# Estimates from a network trained on simulations for materials that may not exist (not calculations)

ZrSnO4 (No. 7), niobium on the zirconium site (Nb(Zr))
functional: ML-r²SCAN with HSE06 band edges
remark: further charges may be stable
(0/−1) charge transition level above the VBM: 4.51 eV

Na2S (No. 225), missing sodium atom (v(Na))
functional: ML-r²SCAN+rVV10 with HSE06 band edges
remark: further charges may be stable
(0/−1) charge transition level above the VBM: 1.27 eV

Li3In2AgB2O8 (No. 4), silver antisite on the indium site (Ag(In))
functional: ML-HSE06
remark: further charges may be stable
(0/−1) charge transition level above the VBM: 1.02 eV

RbSn2(PO4)3 (No. 148), nickel on the tin site (Ni(Sn))
functional: ML-r²SCAN with HSE06 band edges
remark: further charges may be stable
(0/−1) charge transition level above the VBM: 2.00 eV

ordered Sn0.5Si0.5O2 (No. 216), missing oxygen atom (v(O))
functional: ML-HSE06
remark: further charges may be stable
(0/−1) charge transition level above the VBM: 5.06 eV

WSeS (No. 186), selenium antisite on the tungsten site (Se(W))
functional: ML-HSE06
remark: further charges may be stable
(0/−1) charge transition level above the VBM: 0.81 eV

SrSnO3 (No. 127), aluminum on the tin site (Al(Sn))
functional: ML-r²SCAN with HSE06 band edges
remark: further charges may be stable
(0/−1) charge transition level above the VBM: 1.04 eV

NaAg2PO4 (No. 121), fluorine on the oxygen site (F(O))
functional: ML-HSE06
remark: further charges may be stable
(0/−1) charge transition level above the VBM: 1.95 eV

Ga2S3 (No. 9), germanium on the sulfur site (Ge(S))
functional: ML-r²SCAN with HSE06 band edges
remark: further charges may be stable
(0/−1) charge transition level above the VBM: 1.65 eV

Y2Hf2O5Se2 (No. 139), lanthanum on the hafnium site (La(Hf))
functional: ML-DD-RSH-CAM
remark: further charges may be stable
(0/−1) charge transition level above the VBM: 0.13 eV

Ca2Nb2O7 (No. 12), tungsten on the niobium site (W(Nb))
functional: ML-HSE06
remark: further charges may be stable
(0/−1) charge transition level above the VBM: 5.19 eV

AgGa2AsSe2 (No. 119), silicon on the arsenic site (Si(As))
functional: ML-HSE06
remark: further charges may be stable
(0/−1) charge transition level above the VBM: 0.12 eV